K9Cr2Sb3Mo2O21 (P-1) was studied in ML-r2SCAN+rVV10, where its electron effective mass equals 5 m_e.

InSeScO6 (P-4m2) was studied in ML-r2SCAN+U, where its electron effective mass equals 0.4 m_e.

Within ML-r2SCAN+rVV10, Ba3Ta2In3Se4I11 (P-4) is found to have an electron effective mass of 3 m_e.

Within ML-r2SCAN meta-GGA, Sr4PdZr3O12 (P-1) is found to have an electron effective mass of 0.6 m_e.

Within ML-r2SCAN+rVV10, In2IBr (Amm2) is found to have an electron effective mass of 0.3 m_e.

Bi3ReO8 (I213) was studied in ML-r2SCAN meta-GGA, where its electron effective mass equals 4 m_e.

Al2SeSBr2 (Cm) was studied in ML-r2SCAN+rVV10, where its electron effective mass equals 0.4 m_e.

K2Cd2SeO6 (C2/m) was studied in ML-r2SCAN meta-GGA, where its electron effective mass equals 0.4 m_e.

Within ML-r2SCAN+rVV10, SnHg3Sb2Se8 (Amm2) is found to have an electron effective mass of 0.3 m_e.

Within ML-r2SCAN meta-GGA, RbK2PtO2 (Pnnm) is found to have an electron effective mass of 17 m_e.

NaLiMnSe2 (P3m1) was studied in ML-r2SCAN meta-GGA, where its electron effective mass equals 2.6 m_e.

K2RbLuU3Cr2O16 (P-1) was studied in ML-r2SCAN+U, where its electron effective mass equals 11 m_e.

Within ML-r2SCAN+U, KRa2Zn2F9 (P1) is found to have an electron effective mass of 0.5 m_e.

Within ML-r2SCAN+rVV10, C14H19NO5S (P21) is found to have an electron effective mass of 7 m_e.

BaSrMgTeO6 (F-43m) was studied in ML-r2SCAN meta-GGA, where its electron effective mass equals 0.4 m_e.

Within ML-r2SCAN+U+rVV10, C4H12NiO9 (Cc) is found to have an electron effective mass of 21 m_e.